{"formula": "LaNb3O9", "sg": "Cmcm", "xc": "ML-r²SCAN", "electron effective mass [m0]": 0.8}
{"formula": "C6H4N2S4", "sg": "P21/c", "xc": "ML-r2SCAN+rVV10", "electron effective mass [m0]": 3}
{"formula": "Na3AlF6", "sg": "R-3", "xc": "ML-r²SCAN", "electron effective mass [m0]": 0.6}
{"formula": "Gd2Te4O11", "sg": "C2/c", "xc": "ML-r²SCAN", "electron effective mass [m0]": 2.6}